{"formula": "BiGaTiS5", "sg": "Pmn21", "xc": "ML-r2SCAN+rVV10", "static permittivity": 45.5}
{"formula": "ZnMn2Si2O7", "sg": "C2/c", "xc": "ML-r2SCAN+U and HSE06", "static permittivity": 8.3}
{"formula": "Ca2Si3Ge4O16", "sg": "I4/mmm", "xc": "ML-r²SCAN", "static permittivity": 10.1}
{"formula": "BaB2Te4", "sg": "Cc", "xc": "ML-r2SCANh", "static permittivity": 11.6}
{"formula": "FeTaO4·H2O", "sg": "P-1", "xc": "ML-r2SCAN+U and HSE06", "static permittivity": 16.1}
{"formula": "CuAlP2S6", "sg": "P2_1", "xc": "ML-r2SCAN and r2SCAN+rVV10", "static permittivity": 8.5}
{"formula": "Ca3Al14O24", "sg": "Cm", "xc": "ML-r²SCAN", "static permittivity": 13.3}
{"formula": "Ag2CdGeSe4", "sg": "I-4", "xc": "ML-r2SCAN and r2SCAN+rVV10", "static permittivity": 11.4}
{"formula": "CsGe2BrO7", "sg": "P3_221", "xc": "ML-r2SCAN+rVV10", "static permittivity": 7.6}
{"formula": "SrB4S7", "sg": "Pmn21", "xc": "ML-r²SCAN", "static permittivity": 10.4}
{"formula": "NaLiBaF4", "sg": "Pnma", "xc": "ML-r²SCAN", "static permittivity": 9.1}
{"formula": "In2SiO5", "sg": "C2/c", "xc": "ML-HSE06", "static permittivity": 10.5}
{"formula": "K5CuAs2", "sg": "P6_3/mmc", "xc": "ML-r²SCAN", "static permittivity": 11.5}
{"formula": "CsW3Cl9", "sg": "P-3", "xc": "ML-r2SCAN+U and HSE06", "static permittivity": 5.63}
{"formula": "Ca3Ta2O8", "sg": "I4_1/a", "xc": "ML-r²SCAN", "static permittivity": 19.9}
{"formula": "ZnMnAl4Se8", "sg": "C2", "xc": "ML-r2SCAN and HSE06", "static permittivity": 7.9}
{"formula": "Ag2CdGeS4", "sg": "I-42m", "xc": "ML-HSEsol", "static permittivity": 8.7}
{"formula": "K23Tl(CN2)12", "sg": "Cm", "xc": "ML-r2SCANh", "static permittivity": 7.4}
{"formula": "Mg2ZrSiO6", "sg": "R3", "xc": "ML-r²SCAN", "static permittivity": 15.0}
{"formula": "Rb2NaAl2In7As10", "sg": "Pm", "xc": "ML-r²SCAN", "static permittivity": 15.7}
{"formula": "Cr2MoO6", "sg": "Fmm2", "xc": "ML-r2SCAN+U, with HSE06's ε∞", "static permittivity": 17.5}
{"formula": "Sr3La4Lu2O12", "sg": "P63", "xc": "ML-PBE0", "static permittivity": 20.9}
{"formula": "Al9CrSn2MoO20", "sg": "Imm2", "xc": "ML-r2SCAN+U and HSE06", "static permittivity": 9.0}
{"formula": "Cs6Cl5F", "sg": "C2/m", "xc": "ML-r2SCAN+rVV10", "static permittivity": 5.89}